Learned estimates of DFT results for known or invented materials (not first-principles results)

Q: What does ML-hybrid DFT (HSE06) give for N on the O site in cubic zirconium tungstate [No. 198] (remark: further charges may be stable)?
A: The (+/0) level relative to the valence band maximum is 1.6 eV.

Task: estimate the ML-r²SCAN with HSE06 band edges result for AlSb(110) contacted by Rh3Se8 (remark: this method failed a lab check).
Answer: electron injection barrier 1.0 eV

Q: What does ML-r²SCAN with HSE06's shift give for amorphous 42WO3-32TiO2-26SiO2 (mol%) (remark: a learned potential made the glass; this method failed a lab check)?
A: The predicted Tauc optical gap is 4.2 eV.

Task: estimate the ML-DFT (r2SCAN) result for Rb2NaBiF6 [No. 14] (T = 300 K).
Answer: lattice contribution to thermal conductivity in the isotopically pure limit 0.8 W/(m K)